Neural-network predictions for real and hypothetical materials.

Task: estimate the ML-HSE06 hybrid DFT result for triclinic Zn₅Fe₅GaGeS₁₆ in No. 1.
Answer: predicted band gap 1.95 eV

Q: What does ML-r2SCAN meta-GGA give for trigonal ZnMnO₂ in No. 150?
A: The mean lattice thermal conductivity with one isotope of each element at 300 K by the Boltzmann equation in r2SCAN is 9.6 W/(m K).

Q: What does ML-HSE06 hybrid DFT give for the (010) face of triclinic NiV₂Se₂O₁₀ in No. 2 (from the bulk band edges)?
A: The ionization potential is 8.31 eV.

Q: What does ML-r2SCAN meta-GGA give for orthorhombic Ti₄ZnGa₉Co₂₆ in No. 31?
A: The shear modulus is 83 GPa.

Q: What does ML-r2SCAN meta-GGA give for the (0001) face of rhombohedral Ti₂Ta₂In in No. 166?
A: The work function is 4.27 eV.

Q: What does ML-r²SCAN with HSE06 band edges give for K_{Ba} in monoclinic BaY₄Si₅O₁₇ in No. 11 (remark: further charges may be stable)?
A: The transition level above valence band (0/-1) is 1.55 eV.

Task: estimate the ML-r2SCAN meta-GGA result for triclinic Sm₂Mo₄O₁₅ in No. 2 (remark: 4f levels left out).
Answer: predicted band gap 3.42 eV

Task: estimate the ML-r2SCAN meta-GGA result for orthorhombic HoRhGe in No. 62.
Answer: shear modulus 61 GPa

Q: What does ML-r²SCAN+rVV10 with HSE06 band edges give for ZrSe₂ monolayer in contact with Bi (0001) (remark: this method failed a lab check)?
A: The electron barrier is 0.20 eV.

Q: What does ML-r²SCAN with HSE06's shift give for amorphous Al–B–Ge–O (23.3 at.% Al, 10.1 at.% B, 5.4 at.% Ge and 61.1 at.% O) (remark: a learned potential made the glass; this method failed a lab check)?
A: The predicted Tauc gap is 5.25 eV.

Q: What does ML-r²SCAN+rVV10 give for NaCaYCl6 in C2/c?
A: The electron effective mass is 3.6 m_e.

Task: estimate the ML-r2SCAN meta-GGA result for the (1-10) surface of Gd8Eu7GaO24 in P-1.
Answer: surface energy 1.07 J/m2

Task: estimate the ML-r2SCAN meta-GGA result for the (110) surface of Co24Pd5 in I-43m.
Answer: adsorption energy of OOH by r2SCAN 2.86 eV

Task: estimate the ML-r²SCAN+rVV10 result for monolayer WSi2N4 on Pt(100).
Answer: unrelaxed work of separation 0.59 J/m²

Task: estimate the ML-r²SCAN with HSE06 band edges result for ErH₂ in contact with Cd₂SeTe (110) (remark: this method failed a lab check; 4f levels left out).
Answer: electron barrier -0.33 eV

Q: What does ML-r²SCAN and r²SCAN+rVV10 give for orthorhombic MgSr₂Te₃ in No. 71?
A: The static dielectric constant is 17.3.

Task: estimate the ML-r2SCAN meta-GGA result for AgGa3 in P63/mmc.
Answer: formation energy 0.13 eV/atom

Task: estimate the ML-HSE06 hybrid DFT result for monoclinic Na₃LaAc₂Se₆ in No. 12.
Answer: predicted band gap 3.10 eV

Q: What does ML-r²SCAN+U give for trigonal Rb₂CoCu₂RhO₄ in No. 154?
A: The bulk modulus is 49.9 GPa.

Q: What does ML-r2SCAN meta-GGA give for orthorhombic LuAl₃O₆ in No. 33 (at 300 K)?
A: The isotopically pure lattice thermal conductivity is 4.7 W/(m K).

Q: What does ML-r2SCAN meta-GGA give for MgWO4 in Cmcm (remark: without LO-TO splitting)?
A: The highest zone-center phonon is 1000 cm-1.

Task: estimate the ML-r²SCAN+rVV10 result for the (130) face of orthorhombic MgInTiS₄ in No. 74.
Answer: ionization potential 4.97 eV

Q: What does ML-r²SCAN+rVV10 give for Sr(O2)5 in P4/mcc?
A: The hole mass is 3.5 m_e.

Q: What does ML-HSE06 + SOC give for GaAs/Al₀.₃₁₂₅Ga₀.₆₈₇₅As₀.₆₂₅P₀.₃₇₅ grown on AlAs₀.₂₅P₀.₇₅(001) (remark: this method failed a lab check)?
A: The electron barrier from the first layer into the second is 0.05 eV.